Estimates, from a fitted model

Table. ML-estimated fundamental band gap [electron volts].
monoclinic Tl3Ta2AsS11 (space group Cc, no. 9) 1.8
Cu2.7K0.3N 1.3
Zn1.1Ga1.8Si0.004Ge0.096O4 4.5
CrBr 2.0
Bi1.53Sb0.47YO4Cl 2.2
Sr2La2S2O3 3.7
KSc(SeS3)2 2.0
Cd0.41Zn0.59Se 2.2
Ga2CuS4 1.6
Nd(InSe2)3 1.0
ErTl0.95Cu0.05S2 1.9
PbClI 3.1
BI4Br4F3 2.0
Y2ZnPtO6 2.6
Li2ZnSn1.75Pb0.25S6 2.7
BiFe0.98Ni0.02O3 2.3
K2ZnGeTe4 1.2
CaZrO0.4S2.6 2.4
hexagonal Pr3BTeO9 (space group P63, no. 173) 3.9
Al0.5888Ge0.0512In0.13Ga0.23N 4.0
BaCa4Nb4O15 4.0
KTb0.5Gd0.5Te2 2.1
Cu2Sn0.58Si0.42S3 1.4
As0.96Sb0.04SI 2.0